{"compound": "Zn3In2WO9", "space_group": "Immm", "method": "ML-DFT-r2SCAN", "Fröhlich α (holes)": 4.0}
{"compound": "Ca3Sc3Sb9PS2 (100) surface", "space_group": "Pmmn", "method": "ML-r2SCAN+rVV10", "directionally averaged tensile surface stress [N/m]": 0.85}
{"compound": "dibarium trisilicate", "space_group": "P21/c", "system": "Pd substituting for Si (PdSi)", "method": "ML-DFT-HSE06", "remark": "further charges may be stable", "(-/0) CTL below the CBM [eV]": 3.46}
{"compound": "Zn2FePN4", "space_group": "I-42m", "method": "ML-DFT-r2SCAN", "ΔE to next VB (same spin) [eV]": 0.272}